Neural-network predictions for materials that may not exist (not simulated directly)

At the ML-r²SCAN with HSE06 band edges level, the ScZn–Si(111) interface, with interfacial Pd (remark: this method failed a lab check) shows a Schottky barrier height for electrons of 0.28 eV. At the ML-r²SCAN with HSE06 band edges level, TiCr2 on AlAs(001) (remark: this method failed a lab check) shows a Schottky barrier height for electrons of 0.84 eV. At the ML-r²SCAN with HSE06 band edges level, PdSn3 on CdZnTe2(110) (remark: this method failed a lab check) shows a Schottky barrier height for electrons of 0.71 eV. At the ML-r²SCAN with HSE06 band edges level, the CuGa₂–CdTe(110) interface (remark: this method failed a lab check) shows a Schottky barrier height for electrons of 0.26 eV. At the ML-r²SCAN with HSE06 band edges level, the SrSi–AlN(0001) interface (remark: this method failed a lab check) shows a Schottky barrier height for electrons of 1.55 eV. According to ML-r²SCAN with HSE06 band edges, TiAl on GaN(10-10) (remark: this method failed a lab check) has a Schottky barrier height for electrons of 0.63 eV. At the ML-r²SCAN with HSE06 band edges level, the Pt₇Cu–GaN(000-1) interface (remark: this method failed a lab check) shows a Schottky barrier height for electrons of 1.20 eV. According to ML-r²SCAN with HSE06 band edges, the Rh–6H-SiC(0001) interface (remark: this method failed a lab check) has a Schottky barrier height for electrons of 1.70 eV. At the ML-r²SCAN with HSE06 band edges level, CaAl2 on 3C-SiC(001) (remark: this method failed a lab check) shows a Schottky barrier height for electrons of 0.36 eV. According to ML-r²SCAN with HSE06 band edges, MoN on c-BN(001) (remark: this method failed a lab check) has a Schottky barrier height for electrons of 3.89 eV. At the ML-r²SCAN with HSE06 band edges level, MgY on H-terminated diamond(110) (remark: this method failed a lab check) shows a Schottky barrier height for electrons of 4.52 eV. According to ML-r²SCAN with HSE06 band edges, Lu on 6H-SiC(0001) (remark: this method failed a lab check) has a Schottky barrier height for electrons of 1.07 eV.